At the ML-r2SCAN level, Cs2TiGeO5 [P4/nmm] shows a predicted band gap volume deformation potential of -1.5 eV.
According to ML-r²SCAN+rVV10, SrAgAs [P-6m2] has a predicted band gap volume deformation potential of -3.4 eV.